Surrogate-model predictions

formula & symmetry & system & functional & migration barrier [eV] \\
\hline
SnO & P4/nmm, No. 129 & H interstitial migration, tetragonal, singly negative & ML-predicted r2SCAN meta-GGA & 0.61 \\
ZrO$_2$ & P4$_2$/nmc, No. 137 & vacancy-mediated Fe diffusion on the Zr sublattice, tetragonal, triply negative & ML-HSE06 hybrid DFT & 3.04 \\